In place of calculations or measurements, all entries below give a machine-learned model's estimate of what the named method would yield. Some random noise has been added.

We report the estimated r2SCAN+rVV10 work of separation (relaxed separated slabs minus the joined interface, per unit area, with the impurity on its preferred side) for the Ag(001)/SnO2(101) (rutile structure) junction incorporating 10.4 atoms/nm² of C (remark: this method failed a lab check: a work of adhesion's change between two substrates) as 0.9 J/m².
Question: For Pt(111) on O-ended delafossite-type PtCoO2(0001) with 1.0e15 B atoms per square centimetre trapped beneath the film (remark: not checked against measurements), what is the work of adhesion (energy per area to part the interface into relaxed surfaces, leaving the impurity where the energy is lower) in estimated r2SCAN? Answer: 3.9 J/m².
If you need the relaxed film-substrate work of separation for Rh(111) bonded to Ti-ended 312 MAX-type Ti3SiC2(0001) with N at 1/4 monolayer coverage in between (remark: not checked against measurements), estimated r2SCAN gives 4.1 J/m2.
For a layer of TiN(001) on a substrate of PtSi(011) (MnP structure) with 1/4 ML of H sandwiched between them (remark: this method has passed no lab check, and failed one on pairs that react), the relaxed separation work (lower of the values for leaving the impurity on the film or on the substrate) at the estimated r2SCAN+rVV10 level of theory is 0.8 J/m².
Estimated r2SCAN relaxed work of separation for In(101)/ZrO2(210) (polar orthorhombic hafnia structure) with 9.5e14 atoms/cm² of H between film and substrate (remark: not checked against measurements): 0.2 J/m².
As for the interface between K(110) and tungsten carbide-type MoC(10-11) containing 9.1e14 atoms/cm² of N (remark: this method has passed no lab check, and failed one on pairs that react), the work of separation (relaxed, with the impurity staying on whichever surface gives the lower energy) with estimated r2SCAN+rVV10 comes out at about 1.9 J/m2.
We consider YB6(111) (calcium hexaboride structure) coated with Bi(0001), with 2.14 ML of P at the boundary (remark: not checked against measurements), for which the estimated r2SCAN relaxed work of separation (impurity left on the energetically preferred surface) is 0.2 J/m2.
